Machine-learning estimates, not calculations

- rhombohedral PdCoO2(0001) grown on hexagonal VB2(10-12): ML-estimated r²SCAN+rVV10 work of separation 4.9 J/m2
- rhombohedral Ni3Se2(10-11) grown on tetragonal CrO2(100): ML-estimated r²SCAN+rVV10 work of separation 0.9 J/m2
- orthorhombic Zr3AlN(001) grown on CrSi2-type TaGe2(0001): ML-estimated r²SCAN+rVV10 work of separation 3.3 J/m2
- Pm-3m PrHg(110) on R-3m KHoS2(0001): ML-estimated r²SCAN+rVV10 (remark: this method failed a lab check: work of separation) work of separation 0.2 J/m2